Calculated results with some random noise added

## zinc-blende Si0.5Ge0.5 in F-43m, B-Ga pair (B_Si–Ga_Si), an ordered alloy
approximate DFT-HSE06 results
remark: B_Si–Ga_Si(-2) can rearrange into a lower defect; B_Si(-1) can rearrange into a lower defect
binding energy Eb (neutral defects, positive = bound): -0.95 eV

## wurtzite aluminium nitride, C-O pair (C_N–O_N)
approximate DFT-HSE06 results
binding energy Eb (C_N[+] + O_N[+] → (C_N–O_N)[2+], positive = bound): -0.34 eV